Estimated by a model fitted to DFT

A complex of substitutional In on the Mo sublattice and W on the Mo site in molybdenite (MoS2) [P63/mmc] was studied in ML-HSE06, where its binding energy of the complex formed via In_Mo(-1) + W_Mo(0) → In_Mo–W_Mo(-1) equals -0.08 eV.

Te_O bound to a nearest-neighbour O vacancy [0] in SiO2 (α-quartz) was studied in surrogate r2SCAN, where its migration barrier equals 4.92 eV.

The 1NN complex of the Co_i defect with the O monovacancy in monoclinic HfO2 [P21/c] was studied in ML-HSE06, where its reaction energy gain for v_O(+1) + Co_i(+1) → v_O–Co_i(+2) equals 0.56 eV.

Within estimated HSE06, the nearest-neighbour pair of P substituting for Ge and Ga on the Ge sublattice in SiGe, ordered as zinc blende (the real alloy is random) is found to have a Fermi-level-dependent binding energy at the conduction band's bottom of 0.35 eV.

Within estimated HSE06, Be hopping via vacancies in ZnTe [F-43m] (zinc-blende, on Zn's site, paired with a vacancy of Zn, charge -2) is found to have a migration barrier of 1.48 eV.

Ga substituting for C paired with the Sb_Si substitutional defect at nearest-neighbour distance in 3C-SiC was studied in ML-estimated HSE06 (remark: shallow levels aren't counted), where its +2/+1 level, VBM-referenced equals 0.19 eV.

Within ML-predicted r2SCAN, In interstitial [+1] in GeO2 (rutile) is found to have a migration barrier of 0.71 eV.

Interstitial Pd atoms in charge state +1 in SnO2 [P42/mnm] (rutile) was studied in ML-r2SCAN, where its energy barrier for diffusion (excluding formation) equals 0.28 eV.

The -3 state of Ga-site Ta with an adjacent Ga vacancy in wurtzite GaN was studied in ML-estimated r2SCAN, where its migration energy equals 2.54 eV.

Within ML-estimated HSE06, the Be-on-Al substitution next to one Mn atom in an interstitial position in α-Al2O3 [R-3c] is found to have a binding energy (attraction positive) for Be_Al(-1) + Mn_i(+3) → Be_Al–Mn_i(+2) of 2.62 eV.

Within ML-HSE06, Zr migration by the vacancy mechanism in BAs [F-43m] (zinc-blende, on B's site, paired with a vacancy of B, charge 0) is found to have a migration barrier of 4.03 eV.

Interstitial Cu as a nearest neighbour of W substituting for Zr in monoclinic ZrO2 was studied in ML-HSE06, where its energy released by the reaction W_Zr(+2) + Cu_i(+2) → W_Zr–Cu_i(+4) equals -0.53 eV.